Estimates for ideal, clean interfaces

Formula & Theory & Remark & Work of separation [J/m²] \\
\hline
Y(0001) on W2C(101) (ζ-Fe2N structure) & ML-predicted r²SCAN+rVV10 & this method has passed no lab check, and failed one on pairs that react & 3.81 \\
Cmcm TiSi$_2$(010)/P2$_1$3 PdGa(110) junction & ML-predicted r²SCAN+rVV10 & - & 2.94 \\
Fm$\bar{3}$m LaS(100)/Pm$\bar{3}$m TbHg(100) junction & ML-predicted r²SCAN+rVV10 & - & 1.58 \\
Fm$\bar{3}$m K$_2$Te(111)/R$\bar{3}$m MgB$_9$N(0001) junction & ML-predicted r²SCAN+rVV10 & - & 0.74 \\
P6/mmm TaB$_2$(10$\bar{1}$1)/Pbcn Rh$_2$O$_3$(010) junction & ML-predicted r²SCAN+rVV10 & this method failed a lab check: work of separation & 3.15 \\
Pnma NiGe(001)/R$\bar{3}$m CuRhO$_2$(11$\bar{2}$0) junction & ML-predicted r²SCAN+rVV10 & this method failed a lab check: work of separation & 2.22 \\
R$\bar{3}$ Mo$_3$Te$_4$(10$\bar{1}$1)/C2/c BiVO$_4$(010) junction & ML-predicted r²SCAN+rVV10 & this method failed a lab check: work of separation & 0.6 \\
I4/mcm Zr$_2$Si(101)/Pmc2$_1$ AlGaN$_2$(010) [wurtzite (10-10)] junction & ML-predicted r²SCAN+rVV10 & this method failed a lab check: work of separation & 2.77 \\